Machine-learning estimates, not calculations

rhombohedral CuAlO2(01-12) on SrSnO3(001) by ML-predicted r²SCAN+rVV10 -> work of separation 1.7 J/m²
HfTe5(010) on Gd2BiO2(101) by ML-predicted r²SCAN+rVV10 -> work of separation 1 J/m²
Fd-3m LaPt2(100) on P21/c LaTaO4(001) by ML-predicted r²SCAN+rVV10 (remark: this method failed a lab check: work of separation) -> work of separation 1.9 J/m²
GaAs(110) on ThOSe(001) by ML-predicted r²SCAN+rVV10 -> work of separation 0.2 J/m²